None of the values below was calculated or measured; each is a machine-learned estimate of what the named method would yield. Some random noise has been added.

Entry for O at an interstitial site at the amorphous Dy0.9Si0.1O1.55/SiGe(001) interface (remark: an idealized interface; a learned potential made the glass): ML-estimated r2SCAN interface segregation energy = -1.0 eV.
ML-estimated r2SCAN | an extra S atom between lattice sites in the interfacial region of GdSi2/Ge(111) (remark: an idealized interface) | interface segregation energy | -3.9 eV
Q: What is the ML-estimated r2SCAN energy of segregation (dopant at the optimal interface site minus dopant in the semiconductor) for the Mo_i defect at the Si3Ge(001) face beneath a layer of amorphous Sc2O3 (remark: an idealized interface; a learned potential made the glass)? A: -0.05 eV.
Density functional theory with ML-estimated r2SCAN puts the segregation energy (negative when the best interface site is more stable than a site inside the semiconductor) for Fe at an interstitial site at the Sc3RuC4/Si(110) interface (remark: an idealized interface) at -1.7 eV.
For one Bi atom in place of a host Si atom at the interface of Si(001) with an overlayer of amorphous ErLaO3 (remark: an idealized interface; a learned potential made the glass), the segregation energy (energy change on moving the dopant from inside the semiconductor to its most stable interface site) at the ML-estimated r2SCAN level of theory is -0.8 eV.
Using ML-estimated r2SCAN, we find that the interface segregation energy for one Ta atom in an interstitial position located at the Si(001)/BaSi boundary (remark: an idealized interface) is -1.6 eV.
We consider the Nb2Se/Si(001) interface with Zn on the Si sublattice (remark: an idealized interface), for which the ML-estimated r2SCAN energy of segregation (dopant at the optimal interface site minus dopant in the semiconductor) is -2.2 eV.
Question: For the Ta2Ni (relaxed from COD 1524530)/Si(111) heterointerface hosting interstitial Ag (remark: an idealized interface), what is the segregation energy (dopant energy at the best interface site minus that inside the semiconductor) in ML-estimated r2SCAN? Answer: -2.27 eV.
For substitutional Sb on the Si site placed at the YAs (rock salt)-on-Si(001) interface (remark: an idealized interface), we find the ML-estimated r2SCAN interface segregation energy (lowest-energy interface site minus semiconductor bulk site) to be -1.6 eV.
Within the ML-estimated r2SCAN approximation, the segregation energy per dopant atom for an interstitial Li atom at the Ge(001) face beneath a layer of CoSi (remark: an idealized interface) takes the value -1.10 eV.
The ML-estimated r2SCAN number for the segregation energy (negative when the best interface site is more stable than a site inside the semiconductor) of B on a host lattice site at the boundary between Ge(001) and a film of amorphous Al0.8Y0.2O1.5 (remark: an idealized interface; a learned potential made the glass) is -1.6 eV.
With ML-estimated r2SCAN, the minimum segregation energy (interface minus semiconductor interior, at the most favourable site) for a substitutional Bi atom at the Zr5Ge3/SiGe(001) interface (remark: an idealized interface) is -2.0 eV.
The predicted segregation energy per dopant atom for interstitial Ta in the interfacial region of amorphous Zr0.9Y0.1O1.95/Si(001) (remark: an idealized interface; a learned potential made the glass), using ML-estimated r2SCAN, is -0.42 eV.
The ML-estimated r2SCAN prediction for the segregation energy (negative when the best interface site is more stable than a site inside the semiconductor) of the Al-on-Si substitution placed at the YZn-on-Si(110) interface (remark: an idealized interface) is -1.5 eV.
For the Sn-on-Si substitution at the NiB/Si(001) interface (remark: an idealized interface), ML-estimated r2SCAN gives the bulk-to-interface segregation energy as -0.4 eV.
The ML-estimated r2SCAN interfacial dopant segregation energy for interstitial O at the interface of Si(001) with an overlayer of amorphous Al2Mg2O5 (remark: an idealized interface; a learned potential made the glass) is about -1.29 eV.
